Surrogate-model predictions for possibly hypothetical materials

Within ML-r2SCAN+rVV10, amorphous Si0.87Ge0.08Sr0.05O1.95 (remark: a learned potential made the glass) is found to have a density ρ of 2.48 g/cc. the BaTiO3/CaTi0.5Hf0.5O3 heterojunction, coherently strained to (001)-oriented NaTaO3 was studied in an ML model of a dielectric-dependent hybrid + spin-orbit coupling (remark: this method failed a lab check), where its electron barrier from BaTiO3 into CaHf0.5Ti0.5O3 equals 1.17 eV. amorphous Zr49Fe38B13 was studied in ML-r2SCAN (remark: a learned potential made the glass), where its per-atom formation energy equals -0.02 eV per atom. Within ML-r2SCAN, a (2 2 -1)-oriented surface of Ba1 O4 Se1 in P2_1/c, #14 is found to have an ionization potential of 7.42 eV. Fe75Ni6P19 glass was studied in ML-r2SCAN (remark: a learned potential made the glass), where its per-atom formation energy equals -0.11 eV per atom. Within ML-r2SCAN, La4IrCu3 in Pmm2 is found to have a bulk elastic modulus of 57 GPa. Within ML-r2SCAN+U, Co1 O6 Ti1 Y2 in P2_1/c, #14 is found to have a m_h* of 7.5 m₀. Ga1 Hf3 In2 in P4/mmm, #123 was studied in ML-r2SCAN+rVV10, where its formation energy per atom equals -0.34 eV per atom. Within ML-r2SCAN, a (0 0 1)-oriented surface of Ac1 Sn3 in I4/mmm, #139 is found to have a work function Φ of 3.90 eV. Within ML-r2SCAN+rVV10, 2L-ThTe2 (remark: this method failed a lab check) is found to have a work of separation W_sep of 0.255 J m-2. Au1 In3 La1 in I4mm, #107 was studied in ML-r2SCAN, where its predicted energy band gap equals 0.00 eV. Hg1 N2 S2 Ta3 in Pm, #6 was studied in ML-r2SCAN, where its formation energy per atom equals -1.03 eV per atom.